Neural-network predictions for materials that may not exist (not simulated directly):

[ML-r2SCAN+rVV10 with HSE06 band edges] film of Zn (0001) on MgS (100) (remark: this method failed a lab check): n-type SBH = 1.48 eV